# Estimates from a network trained on simulations for possibly hypothetical materials (not simulated directly)

Within ML-r2SCAN+rVV10, amorphous Sn69Si24Zn7 oxide (remark: a learned potential made the glass) is found to have a Young's modulus (Y) of 103 GPa. amorphous Hf53Nb18Al17Si12 oxide was studied in ML-r2SCAN+rVV10 (remark: a learned potential made the glass), where its Young's modulus (Y) equals 123 GPa. Within ML-r2SCAN+rVV10, non-crystalline SiCN:H (54 at.% Si, 16 at.% C, 2 at.% N and 28 at.% H, mass density 1.983 g cm⁻³) (remark: a learned potential made the glass) is found to have a Young's modulus (Y) of 80 GPa. Within ML-r2SCAN+rVV10, non-crystalline GeAsTeSe (atomic ratio Ge:As:Te:Se = 29:8:46:17) (remark: a learned potential made the glass) is found to have a Young's modulus (Y) of 20.6 GPa. non-crystalline SiC₀.₂₀₅ (mass density 2.257 g cm⁻³) was studied in ML-r2SCAN+rVV10 (remark: a learned potential made the glass), where its Young's modulus (Y) equals 123 GPa. Within ML-r2SCAN+rVV10, non-crystalline Lu–Zr–O (29 at.% Lu, 9.2 at.% Zr and 61.8 at.% O) (remark: a learned potential made the glass) is found to have a Young's modulus (Y) of 125 GPa. non-crystalline Si–Ga–B–O (28.5 at.% Si, 3.1 at.% Ga, 2.7 at.% B and 65.7 at.% O) was studied in ML-r2SCAN+rVV10 (remark: a learned potential made the glass), where its Young's modulus (Y) equals 61 GPa. Within ML-r2SCAN+rVV10, non-crystalline Sn–Ta–Mg–W–O (19.6 at.% Sn, 6.3 at.% Ta, 5 at.% Mg, 2.3 at.% W and 66.8 at.% O) (remark: a learned potential made the glass) is found to have a Young's modulus (Y) of 114 GPa.